Machine-learning estimates, not calculations

[ML-predicted r²SCAN+rVV10] V3B2(100) [P4/mbm]/TiS2(0001) [P-3m1] interface (remark: this method failed a lab check: work of separation): work of separation = 2.7 J/m²
[ML-predicted r²SCAN+rVV10] ZrB2(10-11) [P6/mmm]/LaRu2(110) [Fd-3m] interface: work of separation = 4 J/m²
[ML-predicted r²SCAN+rVV10] Ta2Se(001) [P4/nmm]/CdBr2(0001) [P6_3mc] [4H polytype] interface (remark: this method failed a lab check: work of separation): work of separation = 0.3 J/m²
[ML-predicted r²SCAN+rVV10] Ti3SiC2(0001) [P6_3/mmc]/YSi2(10-11) [P6/mmm] interface: work of separation = 3.5 J/m²
[ML-predicted r²SCAN+rVV10] Zr2Ni(101) [I4/mcm]/Ar(111) [Fm-3m] interface (remark: this method failed a lab check: work of separation): work of separation = 0.2 J/m²
[ML-predicted r²SCAN+rVV10] Pt(001) on LaPO4(010) (monazite structure) (remark: this method failed a lab check: a work of adhesion's change between two substrates): work of separation = 0.8 J/m²
[ML-predicted r²SCAN+rVV10] Cu2SnTe3(101) [Imm2]/NbB(010) [Cmcm] interface: work of separation = 2.9 J/m²
[ML-predicted r²SCAN+rVV10] film of TiN(001) on Ta-ended Ta2N(10−11) (ε-Fe2N type) (remark: this method has passed no lab check, and failed one on pairs that react): work of separation = 2.8 J/m²
[ML-predicted r²SCAN+rVV10] P6/mmm TaB2(0001) on I41/amd TaBO4(100) (remark: this method failed a lab check: work of separation): work of separation = 2.3 J/m²
[ML-predicted r²SCAN+rVV10] YPd3(110) [Pm-3m]/HfB12(110) [Fm-3m] interface: work of separation = 4.1 J/m²
[ML-predicted r²SCAN+rVV10] TaIrTe4(001) [Pmn2_1]/NbAs2(001) [C2/m] interface: work of separation = 1.2 J/m²
[ML-predicted r²SCAN+rVV10] P21212 Pd7Se4(110) on Cmcm SrSn(111): work of separation = 1.9 J/m²